At the ML-HSE level, Ac7YMn4Sn4O24 in P1 shows an ε_inf of 4.19. At the ML-HSE06 with spin-orbit coupling where it matters, over all directions level, Hf2SrO5 in No. 62 (carriers: electrons) shows an effective mass of electrons of 0.84 m_0. At the ML-r2SCAN with HSE06 band edges level, Au_{Zn} in ZnCs3H5 in No. 140 (remark: further charges may be stable) shows a trap level Et − Ev (-/0) of 1.91 eV. At the ML-r²SCAN level, ordered BeSnSb0.5P1.5 (001) in No. 5 (from the bulk band edges) shows an IP of 4.54 eV. At the ML-r2SCAN+rVV10 level, a-Hf0.57Al0.23La0.2Ox (remark: a learned potential made the glass) shows an E_form of -3.65 eV/atom. At the ML-r2SCAN+U level, Cu3TlO2 in No. 12 shows a formation enthalpy of -0.57 eV/atom. At the ML-r²SCAN level, Cr2Ba3Se6 (02-1) in No. 2 shows an IP of 4.01 eV. According to ML-r²SCAN, Ag4BiF10 in I4/m has a modulus of elasticity in shear of 19.6 GPa. According to ML-r²SCAN, WSrCaCuO6 (100) in No. 33 has an IP of 5.69 eV. According to ML-r²SCAN, the GaN (10-10)–Y3Si5 interface has an interfacial energy per unit area (γ_int) of 0.33 J/m². According to ML-r2SCAN+rVV10, one selenium and one manganese atom with their lattice sites swapped in Mn7Li7Se8S8 in No. 174 (charge: 0) has a close anti-site pair energy of 2.37 eV. At the ML-r²SCAN level, ZrGa24Si5O48 in No. 10 shows an effective mass of electrons of 0.38 m_0.